Machine-learning estimates, not calculations

[estimated r2SCAN+rVV10] film of Ru2B3(10-10) on AlWO4(20-1) (remark: this method failed a lab check: work of separation): interfacial work of separation = 1.97 J/m^2
[estimated r2SCAN+rVV10] film of Ru(10-10) on Ti2AlC(0001): interfacial work of separation = 5.9 J/m^2
[estimated r2SCAN+rVV10] film of Fe3C(010) on ZnSiO3(100) (remark: this method failed a lab check: work of separation): interfacial work of separation = 2.09 J/m^2
[estimated r2SCAN+rVV10] P63/mmc Ti2AlN(0001) on Pm-3m LaB6(111): interfacial work of separation = 4.15 J/m^2
[estimated r2SCAN+rVV10] film of ThN(100) on AuI(001) (remark: this method failed a lab check: work of separation): interfacial work of separation = 1.08 J/m^2
[estimated r2SCAN+rVV10] film of NiGe(001) on Pt2Si3(0001): interfacial work of separation = 2.27 J/m^2
[estimated r2SCAN+rVV10] film of TaNi3(010) on MoP(10-11): interfacial work of separation = 4.6 J/m^2
[estimated r2SCAN+rVV10] P42/mnm MoO2(100) on I-42d CdSnAs2(101) (remark: this method failed a lab check: work of separation): interfacial work of separation = 0.42 J/m^2
[estimated r2SCAN+rVV10] film of YIr2(110) on CoSi(100): interfacial work of separation = 4.27 J/m^2
[estimated r2SCAN+rVV10] film of TiSi2(021) (Cmcm) on Ir(100): interfacial work of separation = 4.99 J/m^2
[estimated r2SCAN+rVV10] film of HfSi2(010) on Ti3Al(10-10): interfacial work of separation = 4.32 J/m^2
[estimated r2SCAN+rVV10] film of LaH2(111) on NaN3(01-12) (remark: this method failed a lab check: work of separation): interfacial work of separation = 0.63 J/m^2